Estimated by a model fitted to DFT

ML-estimated r2SCAN run on diamond-cubic carbon, interstitial silver (Agᵢ) diffusion, doubly positive finished: migration barrier = 2.09 eV
ML-predicted r2SCAN run on β-gallium(III) oxide, interstitial iron (Feᵢ) diffusion, singly positive finished: migration barrier = 0.17 eV
estimated r2SCAN run on anatase titania, interstitial phosphorus (Pᵢ) diffusion, triply positive finished: migration barrier = 1.67 eV
estimated HSE06 run on GaP (F-43m), Re migration by the interstitial mechanism, zinc-blende, charge +2 finished: migration barrier = 1.38 eV
estimated HSE06 run on Y2O3 (Ia-3), B migration by the interstitial mechanism, bixbyite, charge +3 finished: migration barrier = 1.96 eV
surrogate r2SCAN run on bixbyite scandia, interstitial sulfur (Sᵢ) diffusion, net charge 0 finished: migration barrier = 1.22 eV
ML-estimated HSE06 run on monoclinic hafnia, vacancy-mediated beryllium diffusion on the hafnium sublattice, net charge -6 finished: migration barrier = 2.13 eV
ML-predicted r2SCAN run on Ir (Fm-3m), In migration by the vacancy mechanism, fcc, on Ir's site, paired with a vacancy of Ir finished: migration barrier = 2.66 eV
ML-predicted HSE06 run on wurtzite beryllia, interstitial phosphorus (Pᵢ) diffusion, singly positive finished: migration barrier = 1.65 eV
surrogate HSE06 run on SiC (F-43m), Co migration by the interstitial mechanism, 3C, charge 0 finished: migration barrier = 1.88 eV
ML-estimated r2SCAN run on ordered zinc-blende SiGe, interstitial carbon (Cᵢ) diffusion, doubly negative finished: migration barrier = 0.83 eV
surrogate r2SCAN run on GaAs (gallium(III) arsenide), interstitial hafnium (Hfᵢ) diffusion, triply positive finished: migration barrier = 1.76 eV